Machine-learning estimates, not calculations

ML-estimated HSE06 predicts that B substituting for C next to Ca at a C site in 4H-SiC has a binding energy (Fermi level at the valence band's top) of 1.24 eV.